{"formula": "monoclinic ordered LaGa0.5Al0.5O3", "sg": "No. 12", "xc": "ML-HSE", "electronic permittivity": 4.27}
{"formula": "hexagonal zinc selenide", "sg": "No. 186", "case": "Cd substitutional on Se", "xc": "an ML model of the study of a defect (r²SCAN, against HSE06's band edges)", "remark": "further charges may be stable", "defect's formation energy in mid-gap, under the growth that favours it [eV]": 2.39}
{"formula": "tetragonal YFe11Al", "sg": "No. 129", "xc": "ML-r²SCAN", "resistivity at 300 K [μΩ cm]": 33.5}
{"formula": "trigonal YGaTeO6", "sg": "No. 163", "xc": "ML-HSE", "electronic permittivity": 3.50}
{"formula": "glassy Hf/Ba-doped Al2O3 (9 cation % Hf and 5 cation % Ba)", "xc": "ML-r²SCAN", "remark": "a learned potential made the glass", "static dielectric constant": 9.7}
{"formula": "Hf42CuBi14Pd10", "sg": "P-62m", "case": "(30-31) surface", "xc": "ML-RPBE", "adsorption energy of O by RPBE [eV]": -3.21}
{"formula": "V2NiRh3", "sg": "Cmmm", "case": "(110) surface", "xc": "ML-r²SCAN", "surface energy [J/m2]": 2.69}
{"formula": "TiAu2Ag", "sg": "Pmmn", "xc": "ML-r²SCAN", "shear modulus [GPa]": 41.4}